Estimates for ideal, clean interfaces

| crystal | functional | remark | result |
|---|---|---|---|
| Nb₂O₅(100)/ZnSnF₆(01-12) stack | ML-r2SCAN+rVV10 | - | work of separation per unit area 0.67 J/m^2 |
| Ti(0001)/LiYF₄(112) stack | ML-r2SCAN+rVV10 | this method failed a lab check: a work of adhesion's change between two substrates | interface separation energy 1.09 J/m^2 |
| Ce(111)/NiGe(111) stack | ML-r2SCAN+rVV10 | this method has passed no lab check, and failed one on pairs that react | interface separation energy 2.87 J/m^2 |
| MgTe₂(100)/K₂PtCl₆(100) stack | ML-r2SCAN+rVV10 | - | work of separation per unit area 0.25 J/m^2 |
| Pbcn V2C(110) on P4/mmm FeNi(001) | ML-r2SCAN+rVV10 | - | work of separation per unit area 4.44 J/m^2 |
| Bi(0001)/B-terminated VB₂(0001) stack | ML-r2SCAN+rVV10 | this method has passed no lab check, and failed one on pairs that react | interface separation energy 0.9 J/m^2 |
| Fd-3m LaRu2(111) on P-3m1 BaMg2Sb2(0001) | ML-r2SCAN+rVV10 | this method failed a lab check: work of separation | work of separation per unit area 1.91 J/m^2 |
| Pb₃O₄(110)/hexagonal CdS(10-10) stack | ML-r2SCAN+rVV10 | - | work of separation per unit area 0.43 J/m^2 |
| CoSi₂(110)/ZrRu(110) stack | ML-r2SCAN+rVV10 | - | work of separation per unit area 4.06 J/m^2 |
| TiAlN₂(001) [rock salt (100)]/NdSb(100) stack | ML-r2SCAN+rVV10 | - | work of separation per unit area 1.27 J/m^2 |
| HoHg(110)/Zn(10-10) stack | ML-r2SCAN+rVV10 | - | work of separation per unit area 1.92 J/m^2 |
| K₃Sb(0001)/KCuO₂(110) stack | ML-r2SCAN+rVV10 | - | work of separation per unit area 0.59 J/m^2 |
| TaB(010)/TiSi₂(021) [Cmcm] stack | ML-r2SCAN+rVV10 | - | work of separation per unit area 4.38 J/m^2 |
| HfN(100)/SiC(110) [F-43m] stack | ML-r2SCAN+rVV10 | this method failed a lab check: work of separation | work of separation per unit area 2.79 J/m^2 |
| ThP(100)/BaMoO₄(001) stack | ML-r2SCAN+rVV10 | this method failed a lab check: work of separation | work of separation per unit area 1.27 J/m^2 |
| Pm-3m PrHg(100) on Fd-3m YRh2(100) | ML-r2SCAN+rVV10 | - | work of separation per unit area 3.61 J/m^2 |
| SmSI(0001)/BeO(10-10) stack | ML-r2SCAN+rVV10 | - | work of separation per unit area 0.25 J/m^2 |
| Fd-3m NdMg2(111) on I4/mcm Hf2Ge(211) | ML-r2SCAN+rVV10 | - | work of separation per unit area 2.4 J/m^2 |
| Ta₂B(101)/AlB2-type YSi₂(10-10) stack | ML-r2SCAN+rVV10 | - | work of separation per unit area 4.05 J/m^2 |
| P21/c MoO2(100) on P4/mmm FePt(001) | ML-r2SCAN+rVV10 | - | work of separation per unit area 2.36 J/m^2 |
| WC(11-20)/Nb₅Si₃(110) stack | ML-r2SCAN+rVV10 | - | work of separation per unit area 4.38 J/m^2 |
| Cmc21 WP2(010) on C2/m Ta2Te3(20-1) | ML-r2SCAN+rVV10 | - | work of separation per unit area 0.31 J/m^2 |
| ZrB₂(10-11)/Na₃P(10-10) stack | ML-r2SCAN+rVV10 | this method failed a lab check: work of separation | work of separation per unit area 1.25 J/m^2 |
| Ag₂BaS₂(10-11)/SrZn₂As₂(10-11) stack | ML-r2SCAN+rVV10 | - | work of separation per unit area 0.97 J/m^2 |